Surrogate-model predictions

formula  functional  remark  interfacial work of separation [J m-2]
Pm-3m YPt3(111) on P63/mmc MgMoN2(0001)  ML-r²SCAN+rVV10  this method failed a lab check: work of separation  3.45
Pm-3m TiIr3(110) on R-3c Ni3C(10-14)  ML-r²SCAN+rVV10  -  4.97
ScPt(111)/Ta(110) stack  ML-r²SCAN+rVV10  -  3.62
BaHBr(001)/MgTe(10-10) stack  ML-r²SCAN+rVV10  -  0.25
MnAs(10-10)/Re(10-10) stack  ML-r²SCAN+rVV10  -  2.88
Co(0001)–LaInO3(100) (orthorhombic perovskite structure) interface  ML-r²SCAN+rVV10  this method failed a lab check: a work of adhesion's change between two substrates  1.85
Ag(110)/BiOCl(001) stack  ML-r²SCAN+rVV10  this method failed a lab check: work of separation  0.53
Ni2Ge(001)/ZnTe(110) stack  ML-r²SCAN+rVV10  this method failed a lab check: work of separation  1.57
Pm-3n Mo3Ga(110) on Pm-3m HoRh(110)  ML-r²SCAN+rVV10  -  3.81
GaSe(0001) (P6_3/mmc)/PbSb2O6(10-11) stack  ML-r²SCAN+rVV10  -  0.26
InP(111)B/wurtzite CuI(10-10) stack  ML-r²SCAN+rVV10  -  0.53
La(111)–ReB2(10−10) (rhenium diboride structure) interface  ML-r²SCAN+rVV10  this method has passed no lab check, and failed one on pairs that react  3.54
Pd(111)/NaScO2(0001) stack  ML-r²SCAN+rVV10  this method failed a lab check: work of separation  0.76
Pd2Ge(10-10)/V2AlC(0001) stack  ML-r²SCAN+rVV10  -  4.22
Mo2C(111)/hexagonal CdS(11-20) stack  ML-r²SCAN+rVV10  this method failed a lab check: work of separation  2
Fd-3m La2Zr2O7(110) on P21/m HfSe3(001)  ML-r²SCAN+rVV10  -  0.31
Hf2Ge(101)/CaSe(100) stack  ML-r²SCAN+rVV10  this method failed a lab check: work of separation  1.06
P63/mmc Re(0001) on Fm-3m Cs2PbCl6(100)  ML-r²SCAN+rVV10  this method failed a lab check: work of separation  0.44
NdZn(110)/Cu(110) stack  ML-r²SCAN+rVV10  -  2.79
Pt(111) on TiO2(110) (brookite structure)  ML-r²SCAN+rVV10  this method failed a lab check: a work of adhesion's change between two substrates  0.86
P63/mmc Sr(0001) on Pnma NdBO3(011)  ML-r²SCAN+rVV10  this method failed a lab check: work of separation  1.1
LaCu2(0001)/RbCaF3(100) stack  ML-r²SCAN+rVV10  this method failed a lab check: work of separation  0.49
LiZnN(110)/LuN(100) stack  ML-r²SCAN+rVV10  -  1.99
FePt(100)/TiAlN2(001) [rock salt (100)] stack  ML-r²SCAN+rVV10  -  2.98